To the reader: each result here is what a machine-learned model estimates the named functional would give, not a calculation or measurement. Some random noise has been added.

What does ML-HSE06 give for the binding energy (separated minus paired, all defects neutral) of the nearest-neighbour pair of vanadium at an interstitial site and the C_i defect in bulk 2H-WS2? 2.2 eV.
In this work, the relaxed work of separation for a film of Al3Sc(111) on rock salt-type ZrC(001) with 6.8 Mn atoms per square nanometre at the interface (remark: not checked against measurements) at the ML-r2SCAN level is 3.3 J/m2.
The ML-r2SCAN prediction for the bulk-to-interface segregation energy of an extra B atom between lattice sites at the Si(001) face beneath a layer of amorphous Y0.6B0.4O1.5 (remark: an idealized interface; a learned potential made the glass) is -1.3 eV.
For a substitutional As atom at the boundary between Si(111) and a film of Ti3Rh5 (remark: an idealized interface), the interface segregation energy (lowest-energy interface site minus semiconductor bulk site) at the ML-r2SCAN level of theory is -0.77 eV.
What does ML-r2SCAN give for the interfacial segregation energy of a single Sc interstitial at an interface site in the Hf5Ge3/SiGe(110) stack (remark: an idealized interface)? -2.2 eV.
Question: For Ce(001) bonded to anti-CdI2-type Ta2C(01-11) with 4.8 atoms/nm² of Mn in between (remark: this method has passed no lab check, and failed one on pairs that react), what is the relaxed separation work in ML-r2SCAN+rVV10? Answer: 3.4 J/m2.
In ML-HSE06, the binding energy (separated minus paired, all defects neutral) associated with an interstitial F atom and the Zn_i defect on neighbouring sites in GaSb is about 0.87 eV.
System: Pd on Si(111) with Al at a site normally held by Si at the interface (remark: an idealized interface); functional: ML-r2SCAN; segregation energy per atom (most stable interface position minus a position inside the semiconductor): -1.66 eV.
